Formula  Space group  Method  Birefringence magnitude
LaY4SbTe2O8  No. 149  ML-r2SCANh, of the electrons alone, at long wavelengths  0.079
LiSbS2  C2/c  ML-r2SCAN, of the electrons alone, at long wavelengths  0.617
NiV4O11  No. 14  ML-DFT-HSE06  0.223
Rb3As  P63/mmc  ML-r2SCAN and r2SCAN+rVV10  0.265
K2Nb3SbO11  No. 5  ML-r2SCAN and HSE06  0.089
BiCrO4F  No. 12  ML-DFT-HSE06  0.120
Ba2Hf2WSO12  No. 11  ML-DFT-HSE06  0.073
NaGaTe2  I-42d  ML-r2SCAN and r2SCAN+rVV10  0.091
Ba3Al2W3I2O14  No. 5  ML-DFT-HSE06  0.093
LiCaVO4  I-4  ML-DFT-HSE06  0.018
Ni3Ti3Te2O16  Cm  ML-r2SCAN+U and HSE06  0.369
Sr16Zr3GeO24  No. 1  ML-DFT-HSE06  0.010
Zn2(SeO4)(TeO3)  No. 4  ML-HSE06, of the electrons alone, at long wavelengths  0.068
TiSn(RhO3)2  No. 148  ML-DFT-HSE06  0.106
SnPTe3  No. 148  ML-DFT-r2SCAN  0.921
BaZn2O3  No. 36  ML-PBE0, of the electrons alone, at long wavelengths  0.024